Estimates only: a machine-learned model predicted what each named method would give, and no value below is a calculation or measurement. Some random noise has been added.

For Si2N2O(110) (sinoite type) coated with TiN(001), with an amount of boron equivalent to 0.11 ML at the boundary (remark: not checked against measurements), the relaxed work of separation (cost per unit area of detaching the film, with the impurity on the more favourable face) at the estimated r2SCAN level of theory is 1.60 J/m².
Question: For an overlayer of Sc(0001) on B-terminated ZrB2(0001) (aluminium diboride type) with 1 ML of oxygen at the buried interface (remark: not checked against measurements), what is the interfacial work of separation in estimated r2SCAN? Answer: about 6.1 J/m².
Checked the estimated r2SCAN+rVV10 work of separation for Ca(111) bonded to Ti-terminated Ti2AlC(0001) (211 MAX type) with 5.2e14 chlorine atoms per square centimetre in between (remark: this method has passed no lab check, and failed one on pairs that react) and got 1.2 J/m².
In this work, the interfacial work of separation for an interface holding 5.0 atoms/nm² of hydrogen between TiAl(101) and Al-terminated V2AlC(0001) (211 MAX type) (remark: this method has passed no lab check, and failed one on pairs that react) at the estimated r2SCAN+rVV10 level is 2.32 J/m².
Result for B-terminated ScB2(0001) (aluminium diboride type) coated with Sn(100), with 6.3 atoms/nm² of fluorine at the boundary (remark: not checked against measurements), estimated r2SCAN level, relaxed work of separation: 1.4 J/m².
According to estimated r2SCAN, the separation energy per unit area (after relaxation, impurity kept on the side that minimizes the energy) for a film of Mg(0001) on YOF(0001) (rhombohedral oxyfluoride type) with boron at an areal density of 10.4 nm^-2 at the interface (remark: not checked against measurements) equals 0.95 J/m².
Q: What is the estimated r2SCAN+rVV10 relaxed work of separation for Ag(111) on TiO2(110) (rutile structure) with 1.7 nitrogen atoms per square nanometre between them (remark: this method failed a lab check: a work of adhesion's change between two substrates)? A: 1.49 J/m².
Within estimated r2SCAN, the work of adhesion (energy per area to part the interface into relaxed surfaces, leaving the impurity where the energy is lower) for Pb(111) on B-terminated TaB2(0001) (aluminium diboride type) with carbon at an areal density of 10.8 nm^-2 trapped beneath the film (remark: not checked against measurements) comes to about 0.0 J/m².
Estimated relaxed interfacial work of separation for TiN(001)/TaN(10-11) (ε-TaN structure) with oxygen at a dose of 6.0e14 cm^-2 between film and substrate (remark: not checked against measurements) (estimated r2SCAN): 0.3 J/m².
Modelling the Au(111)/YVO4(100) (zircon type) stack with 13.5 sulfur atoms per square nanometre between the layers (remark: not checked against measurements) with estimated r2SCAN, one finds that the relaxed separation energy per unit area is 0.04 J/m².
The estimated r2SCAN result for the interfacial work of separation (both surfaces relaxed, impurity retained by the one that binds it more strongly) of Ba(110) bonded to MoC(10-10) (tungsten carbide type) with 7.5e14 atoms/cm² of hydrogen in between (remark: not checked against measurements) is 1.4 J/m².
